Surrogate-model predictions

Calculations on the tetragonal Nb5Te4(110)/trigonal TiSe2(0001) interface with ML-estimated r²SCAN+rVV10 yield an ideal work of separation (W_sep) of 0.32 J/m^2.
Calculations on Ce(001) in contact with GeO2(100) (rutile structure) with ML-estimated r²SCAN+rVV10 (remark: this method failed a lab check: a work of adhesion's change between two substrates) yield a separation work of 4.19 J/m^2.
Calculations on the orthorhombic Y3Ge5(010)/rhombohedral As(0001) interface with ML-estimated r²SCAN+rVV10 yield an ideal work of separation (W_sep) of 0.73 J/m^2.
Calculations on the hexagonal HfB2(0001)/cubic ZrO2(111) interface with ML-estimated r²SCAN+rVV10 (remark: this method failed a lab check: work of separation) yield an ideal work of separation (W_sep) of 2.37 J/m^2.